Bi4Nb2Mg5O17 (#135), point defect Nb_i, in the growth that favours it most; ML-r2SCAN with HSE06 band edges (remark: further charges may be stable); defect formation energy with EF halfway between the VBM and CBM: 4.05 eV
LiPt2Pb3TaO13 (P21), interstitial H; an ML model of the study of a defect (r2SCAN, against HSE06's band edges, with one trapped carrier's self-interaction removed) (remark: further charges may be stable); defect formation energy E_f (EF at midgap, most favorable chemical potentials): -0.13 eV
CuLiTe (#129), point defect Te_Li, in the growth that favours it most; ML-r2SCAN+rVV10 with HSE06 band edges (remark: further charges may be stable); defect formation energy with EF halfway between the VBM and CBM: 1.94 eV
GeHf2O6 (#15), point defect Mo_Hf; an ML model of the study of a defect (r2SCAN, against HSE06's band edges) (remark: further charges may be stable); defect formation energy E_f (EF at midgap, most favorable chemical potentials): 1.01 eV
KNbSe2 (P63/mmc), Se on K's site, in the growth that favours it most; ML-r2SCAN+rVV10 with HSE06 band edges (remark: further charges may be stable); defect formation energy with EF halfway between the VBM and CBM: 1.28 eV
ordered Mg0.5Zn0.5Te (#115), point defect N_Te; an ML model of the study of a defect (r2SCAN+rVV10, against HSE06's band edges) (remark: further charges may be stable); defect formation energy E_f (EF at midgap, most favorable chemical potentials): 1.48 eV
rhombohedral Tl₃TaSe₃S (R3m, no. 160), praseodymium at the selenium position, defect formation energy minimized over growth conditions; ML-r2SCAN with HSE06 band edges (remark: further charges may be stable); defect formation energy with EF halfway between the VBM and CBM: 3.78 eV
BaSr2F6 (I4/mmm), Dy on Sr's site, in the growth that favours it most; ML-r2SCAN with HSE06 band edges (remark: further charges may be stable); defect formation energy with EF halfway between the VBM and CBM: -2.52 eV